Neural-network predictions for materials that may not exist:

Within ML-r2SCAN+rVV10 with HSE06 band edges, the CaFe2O4-type SrIn₂O₄(101)/cubic Si(111) heterointerface, lattice match 2 is found to have a conduction offset (film less substrate) of -0.4 eV.

the cubic Si(111)/hexagonal LaSeF(0001) heterointerface was studied in ML-r2SCAN+rVV10 with HSE06 band edges, where its conduction offset (film less substrate) equals 0.1 eV.

Within ML-r2SCAN+rVV10 with HSE06 band edges, the cubic CaSe(100)/trigonal CaZn₂P₂(0001) heterointerface is found to have a conduction offset (film less substrate) of 0.2 eV.

Fm-3m MgO(100) on F-43m ScNiBi(110) was studied in ML-r2SCAN+rVV10 with HSE06 band edges, where its conduction offset (film less substrate) equals 2.6 eV.

the cubic RbCaF₃(110)/antifluorite K₂S(110) heterointerface was studied in ML-r2SCAN+rVV10 with HSE06 band edges, where its conduction offset (film less substrate) equals 1.0 eV.

P63/mmc WSe2(0001) on Pa-3 SrN2O6(110) was studied in ML-r2SCAN+rVV10 with HSE06 band edges, where its conduction offset (film less substrate) equals -0.1 eV.

Within ML-r2SCAN+rVV10 with HSE06 band edges, the tetragonal SnO(001)/tetragonal CdSnP₂(101) heterointerface is found to have a conduction offset (film less substrate) of -0.6 eV.

the MoSi2-type OsAl₂(101)/zircon-type TbAsO₄(100) heterointerface was studied in ML-r2SCAN+rVV10 with HSE06 band edges (remark: 4f levels left out), where its conduction offset (film less substrate) equals -0.5 eV.

Within ML-r2SCAN+rVV10 with HSE06 band edges, Pm-3m PbTiO3(110) on Fm-3m KH(110), fit 3 is found to have a conduction offset (film less substrate) of -2.1 eV.

Fm-3m MnS(100) on Pm-3m CsHgF3(100) was studied in ML-r2SCAN+rVV10 with HSE06 band edges, where its conduction offset (film less substrate) equals 2.3 eV.

the anti-bixbyite Mg₃P₂(100)/cubic CoAl₂O₄(100) heterointerface was studied in ML-r2SCAN+rVV10 with HSE06 band edges, where its conduction offset (film less substrate) equals -1.7 eV.

the hexagonal WSe₂(0001)/cubic BaSnO₃(110) heterointerface, lattice match 4 was studied in ML-r2SCAN+rVV10 with HSE06 band edges, where its conduction offset (film less substrate) equals 1.3 eV.

the hexagonal AlN(0001)A/orthorhombic antiperovskite Sr₃SiO(100) heterointerface was studied in ML-r2SCAN+rVV10 with HSE06 band edges, where its conduction offset (film less substrate) equals 1.6 eV.

Within ML-r2SCAN+rVV10 with HSE06 band edges, the orthorhombic BaAu₂P₄(001)/orthorhombic Sb₂S₃(100) heterointerface is found to have a conduction offset (film less substrate) of -0.1 eV.

the hexagonal BN(0001)/orthorhombic Sb₂Se₃(100) heterointerface was studied in ML-r2SCAN+rVV10 with HSE06 band edges, where its conduction offset (film less substrate) equals 2.9 eV.

Within ML-r2SCAN+rVV10 with HSE06 band edges, P63mc AlN(0001)B on P63/mmc MoTe2(0001), fit 2 is found to have a conduction offset (film less substrate) of 3.4 eV.

F-43m Li2AgSb(110) on P2/c ScTaO4(010) was studied in ML-r2SCAN+rVV10 with HSE06 band edges, where its conduction offset (film less substrate) equals 0.1 eV.

Within ML-r2SCAN+rVV10 with HSE06 band edges, the cubic CaSe(100)/rhombohedral LaCuO₂(01-12) heterointerface is found to have a conduction offset (film less substrate) of 0.0 eV.

Within ML-r2SCAN+rVV10 with HSE06 band edges, the rhombohedral RbTbS₂(10-14)/rhombohedral LaAlO₃(0001) heterointerface, lattice match 2 (remark: 4f levels left out) is found to have a conduction offset (film less substrate) of 0.2 eV.

Within ML-r2SCAN+rVV10 with HSE06 band edges, P21/m Zn3Mo2O9(001) on R-3c Al2O3(0001) is found to have a conduction offset (film less substrate) of -3.8 eV.

Within ML-r2SCAN+rVV10 with HSE06 band edges, Pm-3m Ca3SnO(110) on I-42d CuInS2(101) is found to have a conduction offset (film less substrate) of 0.4 eV.

Within ML-r2SCAN+rVV10 with HSE06 band edges, the cubic GaAs(110)/tetragonal SrTiN₂(001) heterointerface is found to have a conduction offset (film less substrate) of -1.4 eV.

the monoclinic As₂Te₃(201)/hexagonal perovskite Ba₅Ta₄O₁₅(0001) heterointerface was studied in ML-r2SCAN+rVV10 with HSE06 band edges, where its conduction offset (film less substrate) equals -2.4 eV.

Within ML-r2SCAN+rVV10 with HSE06 band edges, the trigonal BaMg₂P₂(10-11)/cubic GaSb(111)A heterointerface is found to have a conduction offset (film less substrate) of 0.0 eV.

Within ML-r2SCAN+rVV10 with HSE06 band edges, the orthorhombic Rb₂ZnCl₄(001)/β-TeO₃(01-12) heterointerface is found to have a conduction offset (film less substrate) of 4.1 eV.

Within ML-r2SCAN+rVV10 with HSE06 band edges, P21/c Bi2O3(11-1) on Pbcn CaB2O4(001) is found to have a conduction offset (film less substrate) of -2.6 eV.

the cubic Rb₂Te(111)/monoclinic Ba₂Bi₂O₅(10-1) heterointerface was studied in ML-r2SCAN+rVV10 with HSE06 band edges, where its conduction offset (film less substrate) equals 0.6 eV.

the cubic Y₂O₃(110)/grossite CaAl₄O₇(100) heterointerface was studied in ML-r2SCAN+rVV10 with HSE06 band edges, where its conduction offset (film less substrate) equals 0.3 eV.

the tetragonal AlGaAs₂(100) [zincblende (110)]/orthorhombic GeSe(001) heterointerface was studied in ML-r2SCAN+rVV10 with HSE06 band edges, where its conduction offset (film less substrate) equals 0.2 eV.

P-3m1 Sm2O2S(0001) on R-3m B(10-11) was studied in ML-r2SCAN+rVV10 with HSE06 band edges (remark: 4f levels left out), where its conduction offset (film less substrate) equals -0.7 eV.

Within ML-r2SCAN+rVV10 with HSE06 band edges, the rhombohedral KLaO₂(10-14)/cubic GeTe(110) heterointerface is found to have a conduction offset (film less substrate) of 2.7 eV.

the tetragonal RbAgO(110)/trigonal CaMg₂As₂(0001) heterointerface was studied in ML-r2SCAN+rVV10 with HSE06 band edges, where its conduction offset (film less substrate) equals -1.4 eV.